Estimated by a model fitted to DFT

{"compound": "P4/nmm SrTiN2(001) on R-3m RbTmS2(10-11)", "method": "estimated r2SCAN+rVV10", "work of separation [J/m²]": 0.54}
{"compound": "TiAl(110)/In(101)", "method": "estimated r2SCAN+rVV10", "work of separation [J/m²]": 2.02}
{"compound": "I4/mcm Ta2Si(211) on Pm-3m LaPd3(111)", "method": "estimated r2SCAN+rVV10", "work of separation [J/m²]": 3.02}
{"compound": "Nb₃Pt(111)/SrMg₂As₂(0001)", "method": "estimated r2SCAN+rVV10", "remark": "this method failed a lab check: work of separation", "work of separation [J/m²]": 2.53}
{"compound": "NaScO₂(0001)/BaPdS₂(110)", "method": "estimated r2SCAN+rVV10", "work of separation [J/m²]": 1.09}
{"compound": "MoP(10-11)/Ti(10-11)", "method": "estimated r2SCAN+rVV10", "work of separation [J/m²]": 4.64}
{"compound": "P63/mmc BN(0001) on Fm-3m Rb2Se(111)", "method": "estimated r2SCAN+rVV10", "work of separation [J/m²]": 0.21}
{"compound": "HfB₂(10-11)/AlSb(110)", "method": "estimated r2SCAN+rVV10", "remark": "this method failed a lab check: work of separation", "work of separation [J/m²]": 1.77}
{"compound": "AlP(111)A/YSF(0001)", "method": "estimated r2SCAN+rVV10", "work of separation [J/m²]": 1.3}
{"compound": "CaAg(111)/monoclinic MoO₂(10-1)", "method": "estimated r2SCAN+rVV10", "work of separation [J/m²]": 1.91}
{"compound": "ScPt(110)/TiSi₂(010) (Cmcm)", "method": "estimated r2SCAN+rVV10", "work of separation [J/m²]": 2.87}
{"compound": "I4/mcm CoSn2(110) on P4/mmm TaRu(110)", "method": "estimated r2SCAN+rVV10", "work of separation [J/m²]": 3.38}